Values estimated by a neural network (not calculations):

## YErO3 (P63cm), temperature: 300 K
ML-r2SCAN results
percent of lattice heat conduction due to interband phonon tunneling: 4.3